Output of a DFT surrogate for materials that may not exist (not first-principles results).

crystal	space group	case	functional	remark	result
a-Zr0.87Mg0.09Al0.04Ox	-	-	ML-r2SCAN+rVV10	a learned potential made the glass	density 5.29 g/cm³
CaNb2Cr9N6	R-3	-	ML-DFT-r2SCAN	-	formation energy -0.62 eV per atom
orthorhombic KInF4	Cmcm	-	ML-DFT-r2SCAN	without LO-TO splitting	highest zone-center phonon 556 cm⁻¹
orthorhombic Sr8Ga7Sn8Bi12	Pnma	-	ML-r2SCAN+rVV10	-	shear modulus 20.1 GPa
orthorhombic Bi3NbO7	C2221	pair of Bi_Nb and Nb_Bi antisite defects, charge: 0	ML-DFT-r2SCAN	-	energy to exchange two nearby atoms 1.28 eV
cubic AgIrTe	P213	(100)-oriented surface	ML-RPBE	-	adsorption energy of NH2 by RPBE 0.39 eV
tetragonal Zr3Mn2Rh	P4/mmm	-	ML-DFT-r2SCAN	-	plasma frequency 3.68 eV
W	P63/mmc	dilute Rh solute	ML-DFT-r2SCAN	-	heat of solution from its element 0.37 eV
CaY3HfPtAu9	P-62m	-	ML-DFT-r2SCAN	-	plasma energy in r2SCAN 3.67 eV
rhombohedral Lu6MoO12	R-3	Zr on the Lu site, defect formation energy minimized over growth conditions	ML-r2SCAN with HSE06 band edges	further charges may be stable	formation energy with Fermi level in mid gap -0.89 eV
monoclinic NaNbOCl4	C2	-	ML-r2SCAN+rVV10	-	electron effective mass 2.70 electron masses
triclinic Sr3Mg16MnSn9	P1	-	ML-DFT-r2SCAN	-	phonon-limited resistivity at 300 K 110 μΩ cm
tetragonal WOCl4	I4/m	-	ML-DFT-r2SCAN	-	bulk modulus 11.7 GPa
TaCo3P2	P2/m	-	ML-DFT-r2SCAN	-	shear modulus 127 GPa
Mg3MoN4	Pmn21	O on N's site	ML-r2SCAN with HSE06 band edges	further charges may be stable	transition level above valence band (+1/0) 3.33 eV
In0.6875Ga0.3125As0.625P0.375/In0.3125Ga0.6875As0.3125Sb0.6875 on InP(001)	-	-	ML-HSE06+SOC	this method failed a lab check	electron barrier from the first layer into the second 0.36 eV
monoclinic AgSn2Sb2	C2/m	-	ML-DFT-HSE06	-	predicted band gap 0.00 eV
silicon (100)/tungsten diphosphide interface	-	-	ML-DFT-r2SCAN	-	interface energy 1.41 J/m²
Al	Fm-3m	dilute Si solute	ML-DFT-r2SCAN	-	heat of solution from its element 0.66 eV
monoclinic Y3CoGa	C2/m	(111)-oriented surface	ML-DFT-r2SCAN	-	surface energy 1.09 J/m²
Nb3Se4 (10-10) on top of silver indium selenide (101)	-	-	ML-r2SCAN+rVV10 with HSE06 band edges	this method failed a lab check	electron barrier -0.03 eV
tetragonal Zr4GaIn3	P4/mmm	(113)-oriented surface	ML-DFT-r2SCAN	-	adsorption energy of F by r2SCAN -2.46 eV
Sr3SnO	Pnma	Sm on Sr's site	ML-r2SCAN+rVV10 with HSE06 band edges	further charges may be stable; 4f levels left out	transition level above valence band (+1/0) 0.50 eV
Tc in Cu at 750 K	-	-	ML-DFT-r2SCAN	-	free energy of segregation to grain boundaries -0.29 eV